Rough figures, taken from calculations and perturbed at random

formula  system  method  remark  transition level above valence band (+5/+3) [eV]
monoclinic HfO2  Lu at a site normally held by Hf directly beside substitutional C on the O site  approximate HSE06  the host may rearrange around C_O–Lu_Hf(+5); C_O–Lu_Hf(+5) may not be converged  2.1